SnAu₅Cu₆ (space group Pmma) by ML-r2SCAN -> width of hyperbolic range 0.000 eV
PuNa₂N₂ (space group P3̄m1) by ML-r2SCAN -> absorption of a small sphere in water (700 to 1350 nm) 7.13 μm²/μm³
CeZr2Ti2Ge2N2 (space group I4/mcm) by ML-r2SCAN -> size of the spin polarisation at Fermi level 2.8 %
Zn₆Mn₃Hf₄ (space group R3̄m) by ML-r2SCAN -> rms Fermi velocity 2.52 ×10⁵ m/s